- a-B18.5Ca12.2Ta6.3Zr2.4O60.6: ML-r2SCAN (remark: a learned potential made the glass) dielectric constant κ (static) 10.2
- amorphous Ti65La22Mg13 oxynitride with 55% N: ML-r2SCAN (remark: a learned potential made the glass) dielectric constant κ (static) 29.4
- a-Al34.3La4.4Ca1.6O59.7: ML-r2SCAN (remark: a learned potential made the glass) dielectric constant κ (static) 10.6
- amorphous Ge12Si6S59Te23: ML-r2SCAN (remark: a learned potential made the glass) dielectric constant κ (static) 9.8
- a-P–Al–O–N (24.2 at.% P, 12.5 at.% Al, 31.7 at.% O and 31.7 at.% N): ML-r2SCAN (remark: a learned potential made the glass) dielectric constant κ (static) 7.21
- a-Hf25.3Ta4Mg2Ti2O66.7: ML-r2SCAN (remark: a learned potential made the glass) dielectric constant κ (static) 19.4
- a-Y–Al–O–N (29 at.% Y, 11.8 at.% Al, 55 at.% O and 4.1 at.% N): ML-r2SCAN (remark: a learned potential made the glass) dielectric constant κ (static) 16.3
- a-Al–Ge–O–N (25.6 at.% Al, 15.7 at.% Ge, 37 at.% O and 21.7 at.% N): ML-r2SCAN (remark: a learned potential made the glass) dielectric constant κ (static) 9.9